Crystal, Symmetry, System, Method, Remark, Result
C14H9IN4O2, "P-1, #2", "interstitial bromine, under the most favorable growth conditions for the defect", ML-r2SCAN with HSE06 band edges, further charges may be stable, defect formation energy with EF halfway between the VBM and CBM 2.33 eV
HgZn2BeTe4, "P42/nmc, #137", "tellurium self-interstitial, under the most favorable growth conditions for the defect", ML-r2SCAN+rVV10 with HSE06 band edges, further charges may be stable, defect formation energy with EF halfway between the VBM and CBM 2.21 eV
Mg6SeS5, "C2/m, #12", "europium incorporated on the magnesium sublattice, under the most favorable growth conditions for the defect", ML-r2SCAN with HSE06 band edges, further charges may be stable, defect formation energy with EF halfway between the VBM and CBM 0.91 eV
IrSbSe, "P213, #198", "interstitial hydrogen, under the most favorable growth conditions for the defect", ML-r2SCAN with HSE06 band edges, further charges may be stable, defect formation energy with EF halfway between the VBM and CBM 1.44 eV
Sc2BaSi3O10, "P21/m, #11", "silver incorporated on the scandium sublattice, under the most favorable growth conditions for the defect", ML-r2SCAN with HSE06 band edges, further charges may be stable, defect formation energy with EF halfway between the VBM and CBM 0.64 eV
C10H10N2O, "P-1, #2", "nitrogen antisite on the carbon site, under the most favorable growth conditions for the defect", ML-r2SCAN with HSE06 band edges, further charges may be stable, defect formation energy with EF halfway between the VBM and CBM 1.44 eV
orthorhombic barium titanate, -, interstitial hydrogen, "an ML model of the study of a defect (r2SCAN, against HSE06's band edges, with one trapped carrier's self-interaction removed)", further charges may be stable, "formation energy of the defect with the Fermi level at mid-gap, under growth conditions that favour it 0.49 eV"
Rh2Ge3S3, "R-3, #148", "antimony incorporated on the sulfur sublattice, under the most favorable growth conditions for the defect", ML-r2SCAN with HSE06 band edges, further charges may be stable, defect formation energy with EF halfway between the VBM and CBM 0.29 eV
ordoñezite (zinc antimonate), -, "germanium incorporated on the antimony sublattice, under the most favorable growth conditions for the defect", ML-r2SCAN with HSE06 band edges, further charges may be stable, defect formation energy with EF halfway between the VBM and CBM 2.23 eV
Sr3Al2As4, C2/c, "La on Sr's site, in the growth that favours it most", ML-r2SCAN+rVV10 with HSE06 band edges, further charges may be stable, defect formation energy with EF halfway between the VBM and CBM 0.48 eV
rhodium(III) sulfide (Rh2S3), "Pbcn, #60", "rhodium vacancy defect, under the most favorable growth conditions for the defect", ML-r2SCAN with HSE06 band edges, further charges may be stable, defect formation energy with EF halfway between the VBM and CBM 2.11 eV
Ti4Mg3BaO12, "I4mm, #107", oxygen self-interstitial, "an ML model of the study of a defect (r2SCAN, against HSE06's band edges)", further charges may be stable, "formation energy of the defect with the Fermi level at mid-gap, under growth conditions that favour it 2.62 eV"
HgCu2SiSe3S, "Cm, #8", "magnesium incorporated on the sulfur sublattice, under the most favorable growth conditions for the defect", ML-r2SCAN with HSE06 band edges, further charges may be stable, defect formation energy with EF halfway between the VBM and CBM 2.11 eV
Be4CdSe4S, "Imm2, #44", lithium incorporated on the beryllium sublattice, "an ML model of the study of a defect (r2SCAN, against HSE06's band edges, with one trapped carrier's self-interaction removed)", further charges may be stable, "formation energy of the defect with the Fermi level at mid-gap, under growth conditions that favour it -0.39 eV"
Ga2KTe3, "C2/m, #12", "potassium vacancy defect, under the most favorable growth conditions for the defect", ML-r2SCAN+rVV10 with HSE06 band edges, further charges may be stable, defect formation energy with EF halfway between the VBM and CBM 0.31 eV
Mg6GeO8, Fm-3m, "Ce on Ge's site, in the growth that favours it most", ML-r2SCAN with HSE06 band edges, further charges may be stable, defect formation energy with EF halfway between the VBM and CBM 2.53 eV